Crystal, Symmetry, System, Theory, Remark, Result
ScPd–AlGaN2 (000-1) interface, -, -, ML-r²SCAN, -, interfacial energy γ 0.22 J/m2
a-SiO2/crystalline Hf3YN4 interface, -, -, ML-r²SCAN, a learned potential made the glass; this method failed a lab check, metal gate effective work function 4.21 eV
triclinic IrRh5Nb4, P-1, (100) slab, ML-r²SCAN, -, WF 4.38 eV
orthorhombic NiSrGe2, Cmcm, -, ML-r²SCAN+rVV10, -, E_form -0.57 eV per atom
rhombohedral MgSr3B6TeS12, R-3, -, ML-r²SCAN+D4, -, elastic shear modulus 16.3 GPa
orthorhombic VCs3S4, Pnma, antimony-on-sulfur substitution, "an ML model of the study of a defect (r²SCAN, against HSE06's band edges, with one trapped carrier's self-interaction removed)", further charges may be stable, defect formation enthalpy at mid-gap E_F under the growth conditions most favourable to the defect 1.64 eV
triclinic AgCdAlThTe4Se, P-1, -, ML-r²SCAN+rVV10, -, bulk modulus 35.8 GPa
rhombohedral Mg3Sr2S5, R-3m, at 300 kelvin, ML-r²SCAN+rVV10, -, κ_L (isotopically pure) 3.6 W/m-K